- Na₁₀Rb₅K₃O₁₈ in P2/c: ML-r2SCANh ε(0) 8.8
- Be9B3PbNO13 in Pmm2: ML-r²SCAN ε(0) 13.5
- Ag₄Fe₄TeO₇ in P2₁: ML-r2SCAN+U and PBEsol+U ε(0) 14.0
- gallium vanadate (GaVO₄) in Cmcm: ML-HSE06 ε(0) 9.8
- barium trimolybdate (BaMo₃O₁₀) in P2₁/c: ML-r2SCANh ε(0) 21.2
- RbBiO2 in I4/m: ML-PBEsol+U ε(0) 10.9
- ZnCaTeS in R3m: ML-r2SCAN and r2SCAN+rVV10 ε(0) 8.8
- La3Zr2InO10 in P-1: ML-r2SCAN0 ε(0) 24.5
- InCaKCl₆ in P3̄1c: ML-r2SCAN and r2SCAN+rVV10 ε(0) 5.25
- C22H29BO4 in P1: ML-r²SCAN ε(0) 3.65
- CaNb2Mo3O15 in Cmm2: ML-r²SCAN ε(0) 41.9
- Dy₄Te₃SeO₂ in P1: ML-r²SCAN ε(0) 18.1
- TaSnScO₆ in P4₂nm: ML-r2SCAN and HSE06 ε(0) 21.0
- TaPaSrO₆ in Pna2₁: ML-r²SCAN ε(0) 25.4
- GaNp₃Tm₃Sr₆SiO₂₁ in P1̄: ML-r2SCAN and HSE06 ε(0) 19.3
- In₃BeAsSe₄ in C222₁: ML-r2SCAN+rVV10 ε(0) 10.8
- ordered As₂Te₁.₅Se₁.₅ in Cm: ML-r2SCAN and r2SCAN+rVV10 ε(0) 129
- SnTe₃O₈ in Ia3̄: ML-r²SCAN ε(0) 19.2
- ScAlP2 in I-42d: ML-HSE06+D3 ε(0) 11.2
- LaTaO4 in I41/a: ML-r2SCAN and HSE06 ε(0) 16.9
- PbTh₂Sr₂S₇ in P1: ML-r²SCAN ε(0) 25.2
- TaHfZn₇O₄N₅ in Cc: ML-r2SCAN and HSE06 ε(0) 10.2
- potassium oxide (K₂O) in Fm3̄m: ML-r2SCAN and r2SCAN+rVV10 ε(0) 7.5
- As₉Ru₃AuO₂₈ in I4₁md: ML-r²SCAN ε(0) 15.2
- Al₂Zn₂S₅ in P2₁: ML-r2SCANh ε(0) 7.4
- BTmP₂Se₆ in R3: ML-r2SCAN and r2SCAN+rVV10 ε(0) 9.0
- hexagonal perovskite rubidium nickel chloride: ML-r2SCAN+U+rVV10 and HSE06 ε(0) 6.7
- AcYO₂Se in P4mm: ML-r²SCAN ε(0) 14.1
- Cs6Hf2Zr3Ti9Sn2O35 in P63/m: ML-r²SCAN ε(0) 14.9
- gadolinium scandate (GdScO₃) in Imma: ML-r²SCAN ε(0) 37.0
- Zn₂CdCa₂Se₅ in P1̄: ML-r2SCAN and r2SCAN+rVV10 ε(0) 13.3
- sodium nickel phosphate (NaNiPO₄) in Fdd2: ML-r²SCAN ε(0) 7.4